Crystal, Space group, Theory, Estimated electronic band gap [eV]
tetragonal Sr4SnBi4, P42/nmc, ML-r2SCAN+rVV10, 0.00
rhombohedral AuAl3Te4, R3m, ML-r2SCAN+rVV10, 0.65
tetragonal MgCu9Sn2, P4/mmm, ML-DFT-r2SCAN, 0.00
monoclinic TaN4, C2/c, ML-r2SCAN+rVV10, 0.00